# Neural-network predictions for real and hypothetical materials

- Sr2GdNbO6 [I4/m]: ML-r²SCAN (remark: without LO-TO splitting) top zone-centre optical mode 787 1/cm
- Zr2Ca2MgO7 [#44]: ML-r²SCAN (remark: without LO-TO splitting) top zone-centre optical mode 755 1/cm